Machine-learning estimates, not calculations

Crystal, Functional, Remark, Ideal work of separation [J m-2]
Re(0001)/Ti-terminated CaTiO₃(010), ML-predicted r2SCAN+rVV10, this method failed a lab check: a work of adhesion's change between two substrates, 1.68
NiS(112̄0)/Y₂BiO₂(001), ML-predicted r2SCAN+rVV10, -, 2.85
P21/c MoO2(010) on C2/m TaTe2(20-1), ML-predicted r2SCAN+rVV10, -, 0.35
TiW(111) [bcc (111)]/Sn(110), ML-predicted r2SCAN+rVV10, -, 3.17